Machine-learning estimates, not calculations

| Formula | Symmetry | System | Method | Remark | Result |
|---|---|---|---|---|---|
| theta-Al2O3 | - | complex of an O-on-Al antisite defect and a substitutional Br impurity at the O site | ML-HSE | shallow levels aren't counted | (0/-1) CTL above the VBM 4.17 eV |
| monoclinic ordered Hf0.5Zr0.5O2 | Pc | complex of a substitutional Ga impurity at the Zr site and a substitutional Fe impurity at the Zr site, ordered mixed crystal | estimated HSE | shallow levels aren't counted | (-3/-4) CTL above the VBM 5.35 eV |
| rhombohedral perovskite LaAlO3 | - | complex of a vacant O site and a substitutional Re impurity at the Al site | surrogate HSE | shallow levels aren't counted | (+4/+3) CTL above the VBM 2.62 eV |
| monoclinic indium gallium zinc oxide InGaZnO4 | P2/m | complex of a substitutional Hf impurity at the Zn site and a substitutional Fe impurity at the In site, ordered mixed crystal | ML-HSE | shallow levels aren't counted | (+2/+1) CTL above the VBM 1.88 eV |
| diamond cubic Si | - | complex of a substitutional Mn impurity and a substitutional B impurity | ML-HSE | shallow levels aren't counted | (0/-1) CTL above the VBM 0.83 eV |
| 4H-SiC | P63mc | Ge on Si's site next to vanadium (V, which isn't a vacancy) on C's site | estimated HSE | shallow levels aren't counted | (+1/0) CTL above the VBM 1.91 eV |
| cubic C | Fd-3m | complex of a C self-interstitial and a substitutional Ag impurity | ML-predicted HSE | shallow levels aren't counted | (0/-1) CTL above the VBM 2.6 eV |
| bixbyite In2O3 | Ia-3 | Be on In's site next to Cd on In's site | estimated HSE | shallow levels aren't counted | (+1/0) CTL above the VBM 0.8 eV |
| α-quartz GeO2 | - | complex of a substitutional Sr impurity at the Ge site and a substitutional In impurity at the Ge site | estimated HSE | shallow levels aren't counted | (+1/0) CTL above the VBM 1.28 eV |
| tetragonal SrTiO3 | I4/mcm | complex of a substitutional Re impurity at the Sr site and a substitutional Be impurity at the Sr site | surrogate HSE | shallow levels aren't counted | (+4/+3) CTL above the VBM 1.26 eV |
| hexagonal La2O3 | P-3m1 | complex of interstitial Cu and a vacant La site | surrogate HSE | shallow levels aren't counted | (0/-1) CTL above the VBM 1.35 eV |
| zinc-blende GaAs | F-43m | B on Ga's site next to Ti on Ga's site | estimated HSE | shallow levels aren't counted | (+1/0) CTL above the VBM 0.61 eV |
| cuprite (Cu2O) | - | complex of a substitutional P impurity at the Cu site and a substitutional In impurity at the Cu site | ML-predicted HSE | shallow levels aren't counted | (+1/0) CTL above the VBM 1.22 eV |
| cubic InP | F-43m | complex of interstitial F and a substitutional Zn impurity at the In site | ML-predicted HSE | shallow levels aren't counted | (0/-2) CTL above the VBM 0.83 eV |
| baddeleyite-type HfO2 | - | complex of interstitial N and a substitutional Al impurity at the Hf site | ML-estimated HSE | shallow levels aren't counted | (-2/-4) CTL above the VBM 4 eV |
| zinc-blende SiGe | F-43m | P on Si's site next to Se on Si's site, an ordered alloy | ML-estimated HSE | shallow levels aren't counted | (+3/+2) CTL above the VBM 0.12 eV |